Mg(0001)–BiOCl monolayer interface by ML-r²SCAN+rVV10 → Wad (unrelaxed) 0.33 J m⁻²
CuGe₂ (copper germanide) (space group I4/mmm), (001) slab by an ML model of the study of adsorption in HSE06+D4 (starting from r²SCAN's structures) → ΔE_O* (HSE06+D4) 0.84 eV
Im3̄m W(110)/Fm3̄m LiF(100) interface, fit 2 by ML-r²SCAN+rVV10 with HSE06 band edges (remark: this method failed a lab check) → electron injection barrier 5.54 eV
ZnTaO₃F (space group P1̄), Fe(Zn) defect by ML-DD-RSH-CAM (remark: further charges may be stable) → (+1/0) charge transition level above the VBM 4.59 eV
Hf4NbRu5 (space group P4/mmm) by ML-DFT (r2SCAN) → shear modulus 95 GPa
Sc5Sn3 on ZnO(000-1) by ML-r²SCAN with HSE06 band edges (remark: this method failed a lab check) → electron injection barrier -0.03 eV
Sn (space group I41/amd), dilute S solute by ML-DFT (r2SCAN) → heat of solution ΔH_sol from the pure element 0.02 eV
amorphous 50.4Y₂O₃·49.6TiO₂ by ML-r²SCAN+rVV10 (remark: a learned potential made the glass) → mass per unit volume 4.83 g/cm³
PbZrO₃/Na₀.₅K₀.₅SbO₃ heterojunction, (001) orientation, at the in-plane lattice constant of PbZrO₃ by an ML model of a dielectric-dependent hybrid+SOC (remark: this method failed a lab check) → conduction band offset ΔEc (positive if lower in PbZrO₃) -2.87 eV
Cu₂AgP₂ (copper silver phosphide) (space group Cmcm), Va(Cu)× defect, in the copper-rich limit by ML-r²SCAN+rVV10 → defect formation enthalpy ΔHf 0.62 eV
V3Mn3O11 (space group Pn-3), (111) surface by ML-RPBE → RPBE-calculated hydrogen adsorption energy ΔE_H* -0.98 eV
ErZnAsO (space group R3̄m), Va(Er) defect by ML-r²SCAN with HSE06 band edges (remark: further charges may be stable; 4f levels left out) → (0/−1) charge transition level above the VBM 0.00 eV